ML-r2SCAN+rVV10 predicts that As6 Sr3 Th2 Zr1 (space group C2/m, monoclinic) has an estimated least direct gap with spin-orbit coupling of 0.5 eV.
ML-HSE gives SrSiTeO6 (space group I4/m) an estimated least direct gap with spin-orbit coupling of 5.6 eV.
ML-HSE gives I2 La1 S2 (space group P-1, triclinic) an estimated least direct gap with spin-orbit coupling of 2.4 eV.
ML-HSE gives GeSi2S6 (space group C2/c) an estimated least direct gap with spin-orbit coupling of 3.0 eV.